# Properties predicted by machine learning for real and hypothetical materials

trigonal Sb$_{2}$Te(0001) on a tetragonal AlInP$_{2}$(100) [zincblende (110)] substrate, coincidence cell 2 / ML-r²SCAN+rVV10 / shortest nearest-neighbor distance across the interface: 2.69 Å